Estimated by a model fitted to DFT

| Formula | Theory | Remark | Work of separation [J/m²] |
|---|---|---|---|
| Ag(001)/NbN(110) interface | ML-estimated r2SCAN+rVV10 | this method has passed no lab check, and failed one on pairs that react | 2.2 |